{"formula": "Ba2Pt6InAs", "sg": "R-3m", "xc": "ML-r2SCAN", "intraband plasma frequency [eV]": 2.12}
{"formula": "NaAlO2", "sg": "I-42d", "case": "(110) surface", "xc": "ML-r2SCAN", "ionization energy [eV]": 5.28}
{"formula": "SrUAu4", "sg": "P6/mmm", "xc": "ML-r2SCAN", "modulus of rigidity (G) [GPa]": 22.2}
{"formula": "Lu2Mn2O5Se2", "sg": "P-1", "xc": "ML-r2SCAN", "average electron effective mass [m_e]": 0.93}
{"formula": "Zn2(CH2O2N)(BO3)", "sg": "C2", "case": "(10-1) face", "xc": "ML-r2SCAN+rVV10", "ionization energy [eV]": 6.67}
{"formula": "Mg5AgIn4", "sg": "P4/mmm", "case": "(112) surface", "xc": "an ML model of the study of adsorption in HSE06 (starting from r2SCAN's structures)", "HSE06 adsorption energy of O [eV]": -0.96}
{"formula": "Re3Mo on amorphous HfO2", "xc": "ML-r2SCAN", "remark": "a learned potential made the glass; this method failed a lab check", "metal gate effective work function [eV]": 3.99}
{"formula": "Li2Ca2SiTe", "sg": "Pmc2_1", "case": "(001) face", "xc": "ML-r2SCAN+rVV10", "ionization energy [eV]": 2.74}
{"formula": "B22H36Ta6NiO2Te4", "sg": "P-1", "xc": "ML-r2SCAN+rVV10", "average electron effective mass [m_e]": 4.0}
{"formula": "TiOs on AlGaN2(000-1)", "xc": "ML-r2SCAN with HSE06 band edges", "remark": "this method failed a lab check", "E_c − E_F at the interface [eV]": 1.87}
{"formula": "Gd7Mo7O30", "sg": "R-3", "xc": "ML-r2SCAN+U", "α_V/3 at room temperature [ppm/K]": 7.6}
{"formula": "GaGeSeS glass (atomic ratio Ga:Ge:Se:S = 7:28:28:37)", "xc": "ML-r2SCAN+D3", "remark": "a learned potential made the glass", "formation energy per atom [eV per atom]": -0.29}
{"formula": "Cd5Se4S", "sg": "P3m1", "xc": "ML-HSE06", "optical dielectric constant": 5.74}
{"formula": "Nb3NTe3", "sg": "P6_3/m", "case": "(10-10) face", "xc": "ML-PBEsol", "surface formation energy [J/m²]": 0.71}
{"formula": "SiC:H glass (47 at.% Si, 24 at.% C and 29 at.% H, density 1.954 g/cm³)", "xc": "ML-r2SCAN+rVV10", "remark": "a learned potential made the glass", "Young's modulus [GPa]": 81}
{"formula": "C12H8V6O2S2", "sg": "P-1", "xc": "ML-r2SCAN+rVV10", "predicted E_gap [eV]": 0.11}
{"formula": "Y2Mg3P4", "sg": "P-3m1", "xc": "ML-r2SCAN+rVV10", "E_f [eV per atom]": -1.24}
{"formula": "ZnFe2Cl4", "sg": "P2_1/c", "case": "(100) face", "xc": "ML-r2SCAN+rVV10", "ionization energy [eV]": 5.26}
{"formula": "Ta3TiV3GaC6", "sg": "F222", "xc": "ML-r2SCAN", "modulus of rigidity (G) [GPa]": 163}
{"formula": "In2ZrS3", "sg": "P2_1/m", "xc": "ML-r2SCAN+rVV10", "valence-band hole effective mass [m_e]": 0.38}
{"formula": "MgBe2S3", "sg": "R3m", "xc": "ML-r2SCAN", "valence-band hole effective mass [m_e]": 1.05}
{"formula": "1L SnSe2/Ir(100) interface", "xc": "ML-r2SCAN+rVV10", "unrelaxed separation energy per unit area [J/m²]": 4.84}
{"formula": "ZnAs2O4", "sg": "P21/c", "case": "Ge on As's site", "xc": "ML-r2SCAN+rVV10 with HSE06 band edges", "remark": "further charges may be stable", "(+/0) charge transition level above the VBM [eV]": 1.70}
{"formula": "GeAsSe glass (atomic ratio Ge:As:Se = 15:44:41)", "xc": "ML-r2SCAN with HSE06's shift", "remark": "a learned potential made the glass; this method failed a lab check", "predicted Tauc band gap [eV]": 1.28}